Estimated by a model fitted to DFT

Q: What does ML-HSE06 give for As migration by the vacancy mechanism in Al2O3 in R-3c (corundum, on O's site, paired with a vacancy of O, charge -1)?
A: The activation energy for migration is 4.81 eV.